Surrogate-model predictions

Q: What does ML-HSE06 give for the Ti_Hf-Hf_i pair in m-HfO2?
A: The pair binding energy for a Fermi level at the host's own trapped hole's level is 0.61 eV.